ML estimates for real and hypothetical materials (not calculations):

ML-HSE06 + spin-orbit coupling gives Hg0.375Cd0.125Mg0.5S/In0.0625Ga0.9375As0.4375P0.5625 on a (001) GaAs substrate (remark: this method failed a lab check) an electron barrier from the first layer into the second of 0.76 eV. ML-HSE06 + spin-orbit coupling predicts that In0.75Ga0.25P0.8125Sb0.1875/HgZnS (Hg content 50%) on a (001) InAs0.4375P0.5625 substrate (remark: this method failed a lab check) has an electron barrier from the first layer into the second of -0.40 eV. ML-HSE06 + spin-orbit coupling gives Al0.375Ga0.625Sb/Hg0.375Zn0.1875Cd0.3125Mg0.125Se on InAs(001) (remark: this method failed a lab check) an electron barrier from the first layer into the second of -1.19 eV. ML-HSE06 + spin-orbit coupling gives ZnSTe (Te content 50%)/AlGaP (Al content 87.5%) on a (110) GaAs substrate (remark: this method failed a lab check) an electron barrier from the first layer into the second of -0.42 eV.